Estimates, from a fitted model

Columns: ML-estimated mean atomic volume [Å³]; ML-estimated point of fusion [K]; ML-estimated bulk modulus K [GPa]
CdAsC6H4NO5: 11.42 640 19.5
TmCr2In6: 21.1 1200 71
CuH3C6Cl4: 15.07 520 13.3
KNd2NiS4: 23.5 1600 53
SrNd2P3: 25.9 2100 70
CaMgGe3S8: 22.5 1000 39.1
Cs3SbO4: 24.5 1200 28.9
SrNIO3: 18.36 920 34.9